{"formula": "Cu3Hg3P3Se8S4", "sg": "P21", "xc": "ML-DFT-r2SCAN", "mean linear thermal expansion at 300 K [ppm/K]": 13.5}
{"formula": "CoPd2Te6", "sg": "C2/m", "xc": "ML-r²SCAN, quasi-harmonic to first order", "mean linear thermal expansion at 300 K by r2SCAN [10⁻⁶/K]": 12.7}